Surrogate-model predictions

compound & symmetry & system & theory & result \\
\hline
molybdenite (MoS2) & P63/mmc & Nb_Mo substitutional defect immediately neighbouring a single S vacancy & estimated HSE06 & binding energy (positive if they attract) (Nb_Mo(-1) + v_S(0) → Nb_Mo–v_S(-1)) 0.06 eV \\
Si2N2O & Cmc21 & magnesium substituting for silicon paired with tin on the silicon site & ML-predicted HSE06 & complex binding energy for total charge -4 -1.62 eV \\
zinc-blende SiGe & - & single Al atom replacing Si with an extra O atom between lattice sites as its nearest neighbour, an ordered alloy & ML-estimated HSE06 & charge-conserving binding energy for Al_Si(-1) + O_i(0) → Al_Si–O_i(-1) 0.17 eV \\
HfZrO4 & Pc & As_Hf-H_i complex, an ordered alloy & ML-HSE06 & neutral binding energy 2.92 eV \\
α-Al2O3 & - & Cl in place of one O atom paired with Nb in place of one Al atom & ML-estimated HSE06 & energy lowering upon pairing, Cl_O(+1) + Nb_Al(0) → Cl_O–Nb_Al(+1) 0.44 eV \\
diamond (C) & - & K_i-Na_i pair & ML-estimated HSE06 & binding energy (positive if they attract) (Fermi level at the valence band's top) -0.7 eV \\
bulk 2H-WS2 & - & F on the S sublattice and interstitial K side by side & ML-predicted HSE06 & binding energy evaluated at the valence band's top -0.47 eV \\
hexagonal La2O3 & - & H_i-Ni_i pair & ML-estimated HSE06 & binding energy (positive if they attract) (H_i(-1) + Ni_i(-1) → H_i–Ni_i(-2)) 0.15 eV \\
wurtzite ZnO & - & 1NN complex of the Ag-on-Zn substitution with K substituting for Zn & estimated HSE06 & charge-neutral pair binding energy 0.96 eV \\
monoclinic ZrO2 & - & Cu_Zr-S_O complex & estimated HSE06 & binding energy (attraction positive) for Cu_Zr(-1) + S_O(0) → Cu_Zr–S_O(-1) 2.42 eV \\
beta-Ga2O3 & - & molybdenum substituting for gallium paired with interstitial chromium & estimated HSE06 & binding energy (positive if they attract) (between neutral defects) 0.54 eV \\
cubic In2O3 & - & single Se atom replacing O with Li occupying one In site as its nearest neighbour & ML-estimated HSE06 & pair binding energy at total charge +2 4.2 eV \\